Values estimated by a neural network for materials that may not exist (not calculations)

Task: estimate the ML-r2SCAN+rVV10 result for SnLa2S4 in Pnma.
Answer: mean electron effective mass 1.07 electron masses

Task: estimate the ML-r2SCAN meta-GGA result for Cu3Os on amorphous Al2O3 with 4.5 O/nm² between them (remark: a learned potential made the glass).
Answer: unrelaxed work of separation 2.24 J/m²

Q: What does ML-r2SCAN meta-GGA give for Au3Sr on amorphous Al2O3 with 2 O/nm² between them (remark: a learned potential made the glass; this method failed a lab check)?
A: The effective work function is 4.21 eV.

Task: estimate the ML-revTPSS result for ZrW8 in I4/mmm.
Answer: estimated band gap 0.00 eV

Task: estimate the ML-r2SCAN meta-GGA result for manganese dissolved at low concentration in Ti in P63/mmc.
Answer: heat of solution from its element 0.12 eV

Task: estimate the ML-r2SCAN meta-GGA result for YAlB2N4 in R-3m.
Answer: formation energy -1.33 eV per atom

Task: estimate the ML-r2SCAN meta-GGA result for K7Eu3Te4Mo6O34 in P-1 (at 300 K).
Answer: isotopically pure lattice thermal conductivity 0.98 W/(m K)

Task: estimate the ML-HSEsol result for ZnBeO2 in I-42d.
Answer: static dielectric constant 8.2

Q: What does ML-r2SCAN meta-GGA give for Tm5B2SbO8F10 in C2/c?
A: The static dielectric constant is 10.6.

Q: What does ML-r2SCAN+rVV10 with HSE06 band edges give for Ce (001)/HfGeO4 (001)?
A: The electron barrier is 1.52 eV.

Task: estimate the ML-HSE06 + spin-orbit coupling result for the Al0.4375In0.5625As–InP0.75As0.25 heterointerface, strained to GaSb (001) (remark: this method failed a lab check).
Answer: hole barrier from the first layer into the second 0.08 eV

Task: estimate the ML-r2SCAN meta-GGA result for MgNb2Cu3BiP2 in Cc.
Answer: shear modulus 62 GPa

Task: estimate the ML-r2SCAN meta-GGA result for Au2PdAl in P4/mmm.
Answer: estimated band gap 0.00 eV

Task: estimate the ML-r2SCAN meta-GGA result for TaPt6Ni5 in Cmmm.
Answer: formation energy -0.31 eV per atom

Task: estimate the ML-r2SCAN with HSE06 band edges result for germanium substituting for magnesium (Ge_Mg) in enstatite (MgSiO3) (in the growth that favours it most) (remark: further charges may be stable).
Answer: formation energy with Fermi level in mid gap 1.16 eV

Task: estimate the ML-r2SCAN meta-GGA result for LiRb2HgH5 in I4/mcm.
Answer: estimated band gap 3.19 eV

Q: What does ML-r2SCAN meta-GGA give for palladium in aluminum at 900 K?
A: The free energy of segregation to grain boundaries is -0.36 eV.

Q: What does ML-r2SCAN+rVV10 with HSE06 band edges give for VN (100) [Fm-3m] on CaTe (100) [Fm-3m] (remark: this method failed a lab check)?
A: The electron barrier is 0.93 eV.

Q: What does ML-r2SCAN+rVV10 give for Tl (0001)/ZrO2-terminated BaZrO3 (001) (remark: this method failed a lab check)?
A: The work of separation is 0.59 J/m².

Q: What does ML-HSE06 hybrid DFT give for LiScHfSe4 in Pm?
A: The formation energy is -1.68 eV per atom.

Task: estimate the ML-r2SCAN meta-GGA result for Zr2(TeN2)N2 in P-3m1 (temperature: 300).
Answer: mean lattice thermal conductivity with one isotope of each element at 300 K by the Boltzmann equation in r2SCAN 5.9 W/(m K)

Task: estimate the ML-r2SCAN meta-GGA result for amorphous SiO2/HfO2 with an oxide layer of 75% Ti and 25% Zr (remark: a learned potential made the glass; this method failed a lab check; the HfO2 is largely crystalline).
Answer: threshold shift -0.066 V

Q: What does ML-r2SCAN+rVV10 give for ScIBr3 in Immm?
A: The mean electron effective mass is 2.00 electron masses.

Task: estimate the ML-r2SCAN+U result for Fr3MoF6 in P63/mcm (remark: without LO-TO splitting).
Answer: highest zone-center phonon frequency 517 cm⁻¹

Task: estimate the ML-DFT (PBEsol) result for Au3TiGa3 in R3m.
Answer: formation energy -0.27 eV per atom

Task: estimate the ML-HSE06 hybrid DFT result for F on S's site in ZnS in F-43m (remark: further charges may be stable).
Answer: transition level above valence band (+1/0) 2.80 eV

Task: estimate the ML-r2SCAN with HSE06 band edges result for an IrTe2 contact to β-Ga2O3 (100) (remark: this method failed a lab check).
Answer: electron barrier 1.26 eV

Q: What does ML-r2SCAN+rVV10 give for ZrW2 (110) [Fd-3m] on MgTe2O5 (001) [Pbcn] (remark: this method failed a lab check)?
A: The work of separation is 4.66 J/m².

Q: What does ML-r2SCAN+rVV10 give for the (100) surface of (NO)(PF6) in Pa-3?
A: The ionization potential is 9.79 eV.

Task: estimate the ML-r2SCAN meta-GGA result for LuPt3Si2 in P6/mmm.
Answer: bulk modulus 191 GPa

Task: estimate the ML-r2SCAN+U and HSE06 result for Co3(BO3)2 in Pnnm.
Answer: static dielectric constant 8.3

Task: estimate the ML-r2SCAN meta-GGA result for Ti2Si3NiOs2Pt3 in I4/mmm.
Answer: formation energy -0.74 eV per atom